A fitted model's guesses for known or invented materials (not first-principles results):

SmIr2Ga2 (I4/mmm)
functional: ML-r2SCAN
figure of merit ρλ along the optimal transport axis: 10 ×10⁻¹⁶ Ω m²

Mn3PtN (I4/mcm)
functional: ML-r2SCAN
figure of merit ρλ along the optimal transport axis: 20 ×10⁻¹⁶ Ω m²

In2Pt9V (P4/mmm)
functional: ML-r2SCAN
figure of merit ρλ along the optimal transport axis: 13 ×10⁻¹⁶ Ω m²

HgIn4S3 (P2/c)
functional: ML-r2SCAN+rVV10
figure of merit ρλ along the optimal transport axis: 38 ×10⁻¹⁶ Ω m²

FeAu3Pt12 (P4/mmm)
functional: ML-r2SCAN
figure of merit ρλ along the optimal transport axis: 8 ×10⁻¹⁶ Ω m²

MnSc11La (C2/m)
functional: ML-r2SCAN
figure of merit ρλ along the optimal transport axis: 26 ×10⁻¹⁶ Ω m²

In2Ge8PdRh4Au (R-3m)
functional: ML-r2SCAN
figure of merit ρλ along the optimal transport axis: 14 ×10⁻¹⁶ Ω m²

SmPdGe (Pnma)
functional: ML-r2SCAN
figure of merit ρλ along the optimal transport axis: 13 ×10⁻¹⁶ Ω m²

Ga9Hf2Lu3 (Immm)
functional: ML-r2SCAN
figure of merit ρλ along the optimal transport axis: 18 ×10⁻¹⁶ Ω m²

NbNiCu2 (P4/mmm)
functional: ML-r2SCAN
figure of merit ρλ along the optimal transport axis: 8 ×10⁻¹⁶ Ω m²

GaCu4Te5 (R3m)
functional: ML-r2SCAN+rVV10
figure of merit ρλ along the optimal transport axis: 18 ×10⁻¹⁶ Ω m²

RhMgIrPt (P4mm)
functional: ML-r2SCAN
figure of merit ρλ along the optimal transport axis: 7 ×10⁻¹⁶ Ω m²

RhY6Se4 (Cmcm)
functional: ML-r2SCAN
figure of merit ρλ along the optimal transport axis: 24 ×10⁻¹⁶ Ω m²

Ba2Ca2As9Pd20 (P1)
functional: ML-r2SCAN
figure of merit ρλ along the optimal transport axis: 21 ×10⁻¹⁶ Ω m²

ZrIr2La5 (I4/mcm)
functional: ML-r2SCAN
figure of merit ρλ along the optimal transport axis: 20 ×10⁻¹⁶ Ω m²

GaZn5Ir4 (C2/m)
functional: ML-r2SCAN
figure of merit ρλ along the optimal transport axis: 13 ×10⁻¹⁶ Ω m²

In2Au8Ti (C2/m)
functional: ML-r2SCAN
figure of merit ρλ along the optimal transport axis: 17 ×10⁻¹⁶ Ω m²

Co2PdSrSi2 (P-3m1)
functional: ML-r2SCAN
figure of merit ρλ along the optimal transport axis: 13 ×10⁻¹⁶ Ω m²

In6Pt5 (Cmmm)
functional: ML-r2SCAN
figure of merit ρλ along the optimal transport axis: 12 ×10⁻¹⁶ Ω m²

Ba2SrAu (Cmcm)
functional: ML-r2SCAN
figure of merit ρλ along the optimal transport axis: 27 ×10⁻¹⁶ Ω m²

Au4AgMg2Ca (R-3m)
functional: ML-r2SCAN
figure of merit ρλ along the optimal transport axis: 12 ×10⁻¹⁶ Ω m²

Al8W2Zr (R-3m)
functional: ML-r2SCAN
figure of merit ρλ along the optimal transport axis: 22 ×10⁻¹⁶ Ω m²

NiCoY2B2N2 (P-4m2)
functional: ML-r2SCAN
figure of merit ρλ along the optimal transport axis: 15 ×10⁻¹⁶ Ω m²

Rh7Mg21La3Ca9 (P4/mmm)
functional: ML-r2SCAN
figure of merit ρλ along the optimal transport axis: 21 ×10⁻¹⁶ Ω m²

Ba3PtY4 (P4/mmm)
functional: ML-r2SCAN
figure of merit ρλ along the optimal transport axis: 27 ×10⁻¹⁶ Ω m²

BiZrNi6 (P63/mmc)
functional: ML-r2SCAN
figure of merit ρλ along the optimal transport axis: 16 ×10⁻¹⁶ Ω m²

Ni2Ge3Ga (C2/m)
functional: ML-r2SCAN
figure of merit ρλ along the optimal transport axis: 12 ×10⁻¹⁶ Ω m²

Al4W4Ni (I4/mmm)
functional: ML-r2SCAN
figure of merit ρλ along the optimal transport axis: 15 ×10⁻¹⁶ Ω m²

Be5MnMg6 (R-3m)
functional: ML-r2SCAN
figure of merit ρλ along the optimal transport axis: 14 ×10⁻¹⁶ Ω m²

PbTiCu (Cmme)
functional: ML-r2SCAN
figure of merit ρλ along the optimal transport axis: 12 ×10⁻¹⁶ Ω m²

Sc9Zr7Mg3Y2N19 (C2/m)
functional: ML-r2SCAN
figure of merit ρλ along the optimal transport axis: 16 ×10⁻¹⁶ Ω m²

Ca7Al13 (Pmc21)
functional: ML-r2SCAN
figure of merit ρλ along the optimal transport axis: 18 ×10⁻¹⁶ Ω m²